Estimates, from a fitted model

Columns: ML-estimated volume per atom [Å³]; ML-estimated enthalpy of formation [eV/atom]; ML-estimated thermal conductivity k [W/m·K]
Be3Ga2Cl8 | 24.4, -1.43, 1.42
barium calcium chromium oxide Ba0.85Ca0.15Cr2O4 | 12.68, -2.65, 3.19
K3Ta3CF19 | 15.50, -3.21, 0.90
copper zinc molybdenum oxide Cu2ZnMoO6 | 12.95, -1.47, 2.30
zirconium copper tin germanide ZrCu2Sn0.2Ge0.8 | 15.32, -0.46, 14.5
praseodymium rhodium boride PrRh4B | 15.08, -0.58, 21.3
OAsTe | 22.0, -0.62, 2.43
ytterbium gallium silicide Yb2Ga9Si3 (space group C2/c) | 18.96, -0.30, 15.2